Estimated by a model fitted to DFT

4H-SiC, Bi_Si-Al_C / ML-DFT-HSE06 / E_b (positive means attraction) for (Al_C-Bi_Si)[2−] formed from Al_C[−] + Bi_Si[−]: -0.07 eV
HfO2 [No. 29], W_Hf-Mg_Hf / estimated DFT-HSE06 / E_b (positive means attraction) for (Mg_Hf-W_Hf)[8−] formed from Mg_Hf[2−] + W_Hf[6−]: -1.34 eV
wurtzite ZnO, As on Zn's site next to B on Zn's site / ML-estimated DFT-HSE06 (remark: shallow levels aren't counted) / (4+/3+) level relative to the valence band maximum: 0.82 eV
HfZrO4 [No. 7], F_O-C_Zr, ordered alloy / ML-DFT-HSE06 (remark: shallow levels aren't counted) / (3−/5−) level relative to the valence band maximum: 5.11 eV
diamond cubic Si [No. 227], vanadium interstitial defect complexed with a substitutional C atom / surrogate DFT-HSE06 / E_b (positive means attraction) for (C_Si-vanadium_i)[2+] formed from C_Si[0] + vanadium_i[2+]: -0.03 eV
rhombohedral LaAlO3, diffusion of interstitial Be, doubly positive / ML-DFT-r2SCAN / migration barrier: 1.34 eV
α-Al2O3, Y_Al-Be_Al / estimated DFT-HSE06 / E_b (positive means attraction) for (Be_Al-Y_Al)[−] formed from Be_Al[−] + Y_Al[0]: 0.27 eV
bixbyite In2O3 [Ia-3], Zn on In's site next to interstitial Na / surrogate DFT-HSE06 / E_b (positive means attraction) for Fermi energy at the conduction band edge: 0.77 eV